Machine-learning estimates, not calculations

With surrogate HSE06, we obtain for Lu on C's site next to Ni on C's site in 3C-SiC in F-43m (remark: shallow levels aren't counted) an acceptor ionization energy (0/-) of 1.7 eV. With surrogate HSE06, we obtain for a defect pair of Te at the O position and Lu at the Hf position in ferroelectric orthorhombic hafnium dioxide (remark: shallow levels aren't counted) a (+/-) charge transition level above the VBM of 2.18 eV.